Throughout this document, values are a machine-learned model's estimates of what the named functional would produce, not calculations or measurements. Some random noise has been added.

Entry for a vacancy with one Sn and three N on neighbouring lattice sites in diamond-cubic germanium (remark: all defects neutral): estimated DFT-HSE06 cumulative binding energy = about 5.42 eV.
What does estimated DFT-HSE06 give for the E_b for neutral pair from neutral constituents (isolated defects minus complex) of the Co-N pair (Co_Si–N_i) in zinc-blende Si0.5Ge0.5 (an ordered alloy)? about 1.4 eV.
In this work, the stepwise interstitial binding energy for an interstitial O atom trapped by a monovacancy with two Te substituted in its first shell in diamond-cubic Ge (Fd-3m) (remark: all defects neutral) at the estimated DFT-HSE06 level is about 1.39 eV.
In the case of Re on Ge's site next to Ti on Ge's site in diamond-cubic Ge (Fd-3m), the binding energy (positive if they attract) (between neutral defects) from estimated DFT-HSE06 is 0.9 eV.
The short answer is that the estimated DFT-HSE06 binding energy (positive if they attract) (between neutral defects) for Zr on Ge's site next to interstitial Pt in diamond-cubic Ge (Fd-3m) is 2.2 eV.
We report the estimated DFT-HSE06 association energy (neutral defects, positive if bound) for a single vacancy neighboring a substitutional Cl atom in diamond-cubic germanium (Fd-3m) as 2.12 eV.
Method: estimated DFT-HSE06; property: pairing energy for neutral pair from neutral constituents (positive if bound); structure: Cd on Si's site next to Mo on Si's site in diamond cubic Si (Fd-3m); value: about 0.2 eV.
For the vacancy-dopant cluster binding energy (amount by which the neutral cluster lies below all its isolated neutral parts) of a vacancy whose nearest neighbours include three B and one As in diamond-cubic Ge (Fd-3m), estimated DFT-HSE06 yields 1.83 eV.
The binding energy (positive if they attract) (between neutral defects) obtained with estimated DFT-HSE06 for Zn on a lattice site neighboring a Li interstitial in diamond cubic Si is 1.87 eV.
Based on estimated DFT-HSE06, the binding energy (positive if they attract) (between neutral defects) for Pd on Ge's site next to interstitial Ru in zinc-blende SiGe (F-43m, an ordered alloy) is estimated at about 1.75 eV.
The binding energy Eb for neutral defects (> 0 is attractive) obtained with estimated DFT-HSE06 for the (Bi_Ge–Bi_Ge) defect complex in zinc-blende Si0.5Ge0.5 (#216, chemically ordered alloy) is 0.3 eV.
